# Approximate values from a learned model for materials that may not exist (not calculations)

1. Mg2TaN3 (P21/c, #14), V_N: ML-r2SCAN with HSE06 band edges (remark: further charges may be stable) donor level (+1/0) above Ev 2.20 eV
2. FrGaTe2 (I4/mcm, #140): ML-r2SCAN+rVV10 bulk modulus K 19.7 GPa
3. Sr3MgAlBO9 (Imm2, #44): ML-r²SCAN conduction-band effective mass 0.90 m₀
4. Y2BeTe4 (Pnma): ML-r2SCAN+rVV10 effective mass of a hole (m*h) 0.52 m₀